Estimates from a network trained on simulations for possibly hypothetical materials (not first-principles results)

We ran ML-r²SCAN+rVV10 on GaSbTeS₃ [P1] and found that its compression modulus is 21.9 GPa. When In₆Ge₂S₁₃ [Cc] is calculated with ML-r²SCAN+rVV10, the compression modulus is 32.8 GPa. When C₄H₄N₆O₂ [P2₁/c] is calculated with ML-r2SCAN meta-GGA, the compression modulus is 18.6 GPa. We ran ML-r2SCAN meta-GGA on Tb8Mn5C12 [C2/m] and found that its compression modulus is 122 GPa. When Na₃SnAl₃O₈ [P-4] is calculated with ML-r2SCAN meta-GGA, the compression modulus is 64 GPa. We ran ML-r2SCAN meta-GGA on Cd₅Ta₃O₁₂ [R-3] and found that its compression modulus is 146 GPa. When Y₈N₅ [I4/mmm] is calculated with ML-DFT (PBEsol), the compression modulus is 111 GPa. When BeMoSiO₆ [P-1] is calculated with ML-r2SCAN meta-GGA, the compression modulus is 44.2 GPa.